# Predictions of a model fitted to DFT for real and hypothetical materials

We ran ML-r²SCAN+rVV10 on Ni(111) in contact with Re-ended ReB2(0001) (rhenium diboride structure) (remark: this method failed a lab check) and found that its separation work is 5.14 J m-2.
We ran ML-r²SCAN+rVV10 on K(110) in contact with NbC(110) (rock salt structure) (remark: this method failed a lab check) and found that its separation work is 1.32 J m-2.
We ran ML-r²SCAN+rVV10 on NiAl(110) on LiF(110) (rock salt structure) (remark: this method failed a lab check) and found that its separation work is 0.59 J m-2.
We ran ML-r²SCAN+rVV10 on NiAl(110) in contact with Mo2N(001) (anti-anatase structure) (remark: this method failed a lab check) and found that its separation work is 3.04 J m-2.